Estimates, from a fitted model

Table. ML-estimated fundamental band gap [eV].
Ca₂.₄Eu₀.₆MnO₆ 1.72
Ag₂MgGeO₄ 2.44
Cs₃Pr₂Br₉ 4.95
Bi0.46Sb1.54Se2.95S0.05 0.97
monoclinic Co₀.₄₇Fe₁.₅₃O₃ (C2/m) 1.70
ZnC₂S₁.₉₄O₀.₀₆N₂ 4.05
Ga₀.₆₈Al₀.₃₂As₀.₂₈Sb₀.₇₂ 1.05
LiEuSiSe4 1.62
ZnCu₂Sn₀.₁₇Ge₀.₈₃S₄ 2.00
YBe₁.₅Zn₀.₅B₅O₁₁ 7.10
Ga₂Ti₂O₇ 3.67
Fe₂HgS₄ 0.80
Rb₂Zn₃P₂CO₁₁ 5.66
Mn₅As₄H₁₀O₂₀ 3.68
CdS₀.₆Te₀.₄ 1.65
InH₂IO₅ 4.03
SnZr₀.₀₈Ti₀.₉₂Se₃ 0.65
Gd₂FeMoO₆ 0.69
Ni₀.₇₃Fe₀.₂₇Al₂O₄ 3.22
Sr₃Hf₃Mn₂O₁₃ 2.24
Na₁₉Hg₇H₁₉C₄Se₁₉N₄ 2.16
Ta7Ni0.15Cu2.85O19 (P63/m) 2.58
Mo0.5Te0.5SSe 1.23
RbY2CuSe4 1.67